Calculated results with some random noise added

Crystal; Space group; System; Theory; Remark; Result
monoclinic HfO2; P21/c; S on O's site next to interstitial Cu; approximate hybrid DFT (HSE06); a level of S_O–Cu_i may be missing; binding energy of the complex for S_O^× + Cu_i^•• → (S_O-Cu_i)^•• (energy released on pairing) 0.46 eV
α-Al2O3; -; Y_Al–Ti_Al; approximate hybrid DFT (HSE06); -; binding energy of the complex for Ti_Al^× + Y_Al^× → (Ti_Al-Y_Al)^× (energy released on pairing) 0.41 eV
c-BN; -; V_N–O_N; approximate hybrid DFT (HSE06); "O_N–v_N can rearrange into a lower defect; v_N can rearrange into a lower defect"; binding energy of the complex for neutral pair from neutral constituents (energy released on pairing) 2.83 eV
alpha-quartz SiO2; -; C_Si–Al_Si; approximate hybrid DFT (HSE06); -; binding energy of the complex for Al_Si^× + C_Si^× → (Al_Si-C_Si)^× (energy released on pairing) 0.75 eV
MgO; Fm-3m; B on Mg's site next to Sc on Mg's site; approximate hybrid DFT (HSE06); B_Mg–Sc_Mg(-2) has rearranged away from the named sites; charge-state transition level (-1/-2) referenced to the VBM 6.39 eV
alpha-GaN; -; Zn_Ga–Mg_Ga; approximate hybrid DFT (HSE06); -; binding energy of the complex for Mg_Ga^× + Zn_Ga^× → (Mg_Ga-Zn_Ga)^× (energy released on pairing) 0.08 eV
anatase (TiO2); -; Mg_Ti–Mg_Ti; approximate hybrid DFT (HSE06); the host may rearrange around Mg_Ti–Mg_Ti(0); binding energy of the complex for Mg_Ti^× + Mg_Ti^× → (Mg_Ti-Mg_Ti)^× (energy released on pairing) 1.14 eV
HfZrO4; Pc; Y_Hf–Ta_Hf, compositionally ordered alloy; approximate hybrid DFT (HSE06); "some electrons of Ta_Hf–Y_Hf(-4) may be the host's own; some electrons of Ta_Hf–Y_Hf(-5) may be the host's own; Ta_Hf–Y_Hf(-5) may not be converged"; charge-state transition level (-4/-5) referenced to the VBM 5.28 eV
zinc blende GaAs; F-43m; V_As–N_As; approximate hybrid DFT (HSE06); "N_As–v_As(-3) can rearrange into a lower defect; N_As–v_As can rearrange into a lower defect; at or just beyond a band edge in HSE06"; charge-state transition level (-1/-3) referenced to the VBM 1.47 eV
diamond (C); -; O_C–O_C; approximate hybrid DFT (HSE06); -; binding energy of the complex for Fermi energy at mid-gap (energy released on pairing) 5.18 eV
4H-SiC; P6_3mc; Ga_Si–Ga_Si; approximate hybrid DFT (HSE06); -; binding energy of the complex for Ga_Si^× + Ga_Si^× → (Ga_Si-Ga_Si)^× (energy released on pairing) -0.16 eV
monoclinic ZrO2; -; H hopping between interstitial positions, q = -1; approximate DFT (r2SCAN); -; E_mig within the (1 0 0) plane 1.85 eV
diamond-cubic Si; -; Cu hopping between interstitial positions, q = 0, unpaired electrons: 1; approximate DFT (r2SCAN); At the lowest form or the saddle a carrier is only weakly bound, and spreads over much of the supercell; 3D migration barrier 0.52 eV
beta-Ga2O3; -; Zn_Ga–In_Ga; approximate hybrid DFT (HSE06); -; binding energy of the complex for In_Ga^× + Zn_Ga^× → (In_Ga-Zn_Ga)^× (energy released on pairing) -0.13 eV
w-AlN; -; N_i–H_i; approximate hybrid DFT (HSE06); -; charge-state transition level (+2/+1) referenced to the VBM 0.93 eV
zinc blende CdTe; -; Zr hopping between interstitial positions, q = +2, unpaired electrons: 2; approximate DFT (r2SCAN); "The search reached its limit of time before it had tried every likely hop, so a lower path is likelier than usual; If the spin changes on the way, to 0 unpaired electrons, the barrier in r2SCAN could be as low as 0.86 eV"; 3D migration barrier 0.9 eV
cubic Y2O3; Ia-3; F_O–Al_Y; approximate hybrid DFT (HSE06); -; binding energy of the complex for Al_Y^× + F_O′ → (Al_Y-F_O)′ (energy released on pairing) 0.46 eV
TiC; Fm-3m; O migration by the interstitial mechanism, rock-salt; approximate DFT (r2SCAN); -; 3D migration barrier 4.2 eV
rhombohedral LaAlO3; -; Zn hopping between interstitial positions, q = +2; approximate DFT (r2SCAN); -; 3D migration barrier 0.82 eV
molybdenite (MoS2); P6_3/mmc; H_i–V_S; approximate hybrid DFT (HSE06); -; binding energy of the complex for V_S′ + H_i^• → (V_S-H_i)^× (energy released on pairing) 1.97 eV
c-In2O3; -; Mo_In–Mg_In; approximate hybrid DFT (HSE06); at or just beyond a band edge in HSE06; charge-state transition level (+1/0) referenced to the VBM 2.22 eV
InGaZnO4; P2/m; V_In–W_In, compositionally ordered alloy; approximate hybrid DFT (HSE06); W_In(+3) may not be converged; binding energy of the complex for W_In^••• + V_In′ → (W_In-V_In)^•• (energy released on pairing) 1.81 eV